formula; space group; method; result
Ba2Mg4Sn3Bi; P-4m2, No. 115; ML-DFT (r2SCAN); spectral reflectance R(λ) at 633 nm 45 %
CsMgBr3; Immm; ML-r2SCAN+U+rVV10; net spin moment 0.00 Bohr magnetons per atom
In0.5625Ga0.4375As/Hg0.3125Zn0.6875S on InP(001); -; ML-HSE06 + spin-orbit coupling; predicted E_g(In0.5625Ga0.4375As) 0.6 eV
AgBi4Cl13; I-4, No. 82; ML-DFT (r2SCAN); minimum lattice thermal conductivity 0.34 W/m-K